Surrogate-model predictions

Ce(111) on TaSi2(10−11) (C40 structure) by surrogate r2SCAN+rVV10 (remark: this method has passed no lab check, and failed one on pairs that react) => work of separation 3.05 J/m²
Sc(0001)/baddeleyite-type HfO2(001) stack by surrogate r2SCAN+rVV10 (remark: this method failed a lab check: a work of adhesion's change between two substrates) => work of separation 2.53 J/m²
I4/mcm Ta2Ni(211) on Fm-3m ScS(100) by surrogate r2SCAN+rVV10 => work of separation 2.4 J/m²
Pm-3m PrHg(111) on Pm-3m Ca3BiN(110) by surrogate r2SCAN+rVV10 (remark: this method failed a lab check: work of separation) => work of separation 1.6 J/m²
Co2Si-type Ni2Ge(100) on top of B2 HoHg(110) by surrogate r2SCAN+rVV10 => work of separation 2.79 J/m²
tetragonal Sr3Ti2O7(001) on top of orthorhombic ThSe2(100) by surrogate r2SCAN+rVV10 => work of separation 0.33 J/m²
cubic YPd3(111) on top of tetragonal HfSiS(001) by surrogate r2SCAN+rVV10 => work of separation 1.44 J/m²
B2 NdCd(100) on top of hexagonal LaGa2(10-12) by surrogate r2SCAN+rVV10 => work of separation 2.28 J/m²
Pm-3m VTc(100) on F-43m ErNiSb(110) by surrogate r2SCAN+rVV10 (remark: this method failed a lab check: work of separation) => work of separation 3.22 J/m²
tetragonal CuGaS2(101) on top of cubic antiperovskite Ca3PN(110) by surrogate r2SCAN+rVV10 => work of separation 1.16 J/m²
Fm-3m Cu(111) on Fddd RuAl2(111) by surrogate r2SCAN+rVV10 (remark: this method failed a lab check: work of separation) => work of separation 2.99 J/m²
orthorhombic Ni2Si(001) on top of hexagonal Sr(10-10) by surrogate r2SCAN+rVV10 => work of separation 2.35 J/m²
rhombohedral NaLuS2(0001) on top of monoclinic HfO2(10-1) by surrogate r2SCAN+rVV10 => work of separation 0.51 J/m²
Ce(001)/Li2O(110) stack by surrogate r2SCAN+rVV10 (remark: this method failed a lab check: a work of adhesion's change between two substrates) => work of separation 1.16 J/m²
cubic Nb3Al2C(110) on top of tetragonal AlInAs2(100) [zincblende (110)] by surrogate r2SCAN+rVV10 (remark: this method failed a lab check: work of separation) => work of separation 2.15 J/m²
Fm-3m PaAs(100) on Fdd2 Y3Ge5(001) by surrogate r2SCAN+rVV10 => work of separation 1.55 J/m²
Fm-3m Co2MnGa(110) on I4/mmm Y2BiO2(103) by surrogate r2SCAN+rVV10 => work of separation 1.82 J/m²
P-6m2 MoP(10-10) on R-3c TeO3(01-12) by surrogate r2SCAN+rVV10 (remark: this method failed a lab check: work of separation) => work of separation 2.12 J/m²
cubic GaAs(100) on top of tetragonal AgIn5Se8(001) by surrogate r2SCAN+rVV10 => work of separation 1 J/m²
cubic YIr2(100) on top of hexagonal NiSb(10-10) by surrogate r2SCAN+rVV10 => work of separation 2.92 J/m²
CdI2-type PdTe2(0001) on top of cubic Fe3O4(111) by surrogate r2SCAN+rVV10 => work of separation 1.68 J/m²
P-3m1 SrMg2Sb2(0001) on F-43m CuI(110) by surrogate r2SCAN+rVV10 => work of separation 0.53 J/m²
cubic Yb(100) on top of cubic Fe3O4(100) by surrogate r2SCAN+rVV10 => work of separation 2.26 J/m²
P6/mmm YGa2(0001) on Pm-3m ScPt(111) by surrogate r2SCAN+rVV10 => work of separation 2.8 J/m²
orthorhombic NiSi(001) on top of orthorhombic Pd7Se4(010) by surrogate r2SCAN+rVV10 => work of separation 2.93 J/m²
hexagonal WSe2(0001) on top of orthorhombic AlGaN2(100) [wurtzite (11-20)] by surrogate r2SCAN+rVV10 => work of separation 0.38 J/m²
tetragonal TiGa3(112) on top of orthorhombic Pd2B(110) by surrogate r2SCAN+rVV10 => work of separation 2.48 J/m²
Pnma NaMgF3(101) on P213 RuSi(100) by surrogate r2SCAN+rVV10 => work of separation 0.56 J/m²
face-centered cubic Pd(100) on top of hexagonal NiAs(10-11) by surrogate r2SCAN+rVV10 => work of separation 3.25 J/m²
cubic LaCd(111) on top of cubic Laves phase NdMg2(111) by surrogate r2SCAN+rVV10 => work of separation 1.79 J/m²
P213 RhSi(110) on Pna21 ZnCl2(010) by surrogate r2SCAN+rVV10 (remark: this method failed a lab check: work of separation) => work of separation 0.61 J/m²
tetragonal MoO2(001) on top of face-centered cubic Rh(100) by surrogate r2SCAN+rVV10 => work of separation 2.54 J/m²